Compound	Symmetry	Case	Functional	Formation enthalpy [eV]
rhombohedral Ce1 O4 Sr3	R-3m, rhombohedral	neutral missing O atom (VO), O-rich regime	ML-DFT (r2SCAN)	6.88
LaPtSi	Pnma	neutral La vacancy, La-rich	ML-DFT (r2SCAN)	3.60
tetragonal Al1 Ba1 Ga1 Se4	P4/nbm, tetragonal	neutral missing Al atom (VAl), Al-rich regime	ML-r²SCAN+rVV10	5.42
orthorhombic HoAlO3	-	neutral missing O atom (VO), O-rich regime	ML-r²SCANh	7.23